Estimates, from a fitted model

Columns: ML-estimated workfunction [electron-volts]; ML-estimated Young's modulus [GPa]
Ti<sub>3</sub>As<sub>2</sub>O<sub>11</sub> 5.90, 141
PdZnO<sub>2</sub> 5.32, 142
Sr<sub>0.1</sub>Eu<sub>0.9</sub> 2.50, 20.2
SrBaSF 2.47, 65
CoSb<sub>2</sub>Te<sub>4</sub> 4.89, 42.7
Pt<sub>2</sub>P 5.27, 102
SnPbSe2 4.64, 63
MoCe<sub>4</sub>S<sub>8</sub> 3.89, 85
CeSi<sub>6</sub> 4.22, 138
Cd<sub>2</sub>SiSnN<sub>4</sub> 5.01, 179
Na<sub>0.97</sub>Li<sub>0.03</sub>CrS<sub>2</sub> 4.59, 95
Ce0.98La0.02B6.09 2.58, 284
Ta<sub>5</sub>S<sub>6</sub> 4.66, 162
GaO 5.05, 102
Ag3BiS3 5.08, 24.0
Zr<sub>3</sub>Bi<sub>4</sub>O<sub>12</sub> 4.87, 132
ScS<sub>0.05</sub>B<sub>1.95</sub> 3.96, 422
Ti<sub>0.8</sub>Zr<sub>0.2</sub>C<sub>0.96</sub> 4.24, 432